crystal & method & remark & mean bond length ⟨d⟩ [Å] \\
\hline
amorphous Ga35Mg28Sn27Hf10 oxide & ML-r²SCAN+rVV10 & a learned potential made the glass & 2.01 \\
amorphous Al$_{0.8}$Ta$_{0.2}$O$_{1.7}$ & ML-r²SCAN+rVV10 & a learned potential made the glass & 1.85 \\
non-crystalline La–Si–Sr–O (22.4 at.% La, 11.6 at.% Si, 4.6 at.% Sr and 61.4 at.% O) & ML-r²SCAN+rVV10 & a learned potential made the glass & 2.34 \\
amorphous Zr$_{0.52}$Mo$_{0.48}$ & ML-r2SCAN meta-GGA & a learned potential made the glass & 3.07 \\
amorphous Si83Te17 oxide & ML-r²SCAN+rVV10 & a learned potential made the glass & 1.67 \\
amorphous Sb$_{0.19}$Te$_{0.15}$Se$_{0.66}$ & ML-r²SCAN+rVV10 & a learned potential made the glass & 2.59 \\
amorphous Ge34Ga32Se15Te19 & ML-r²SCAN+rVV10 & a learned potential made the glass & 2.54 \\
amorphous Zn$_{0.16}$Ge$_{0.35}$Te$_{0.49}$ & ML-r²SCAN+rVV10 & a learned potential made the glass & 2.66 \\
amorphous Sn$_{0.53}$In$_{0.39}$Nb$_{0.08}$O$_{1.85}$ & ML-r²SCAN+rVV10 & a learned potential made the glass & 2.09 \\
amorphous Hf$_{0.55}$W$_{0.41}$Ta$_{0.04}$ & ML-r2SCAN meta-GGA & a learned potential made the glass & 3.03 \\
amorphous Ti83Ba17 oxide & ML-r²SCAN+rVV10 & a learned potential made the glass & 2.17 \\
amorphous Nb$_{0.55}$Ti$_{0.45}$O$_{2.27}$ & ML-r²SCAN+rVV10 & a learned potential made the glass & 1.95 \\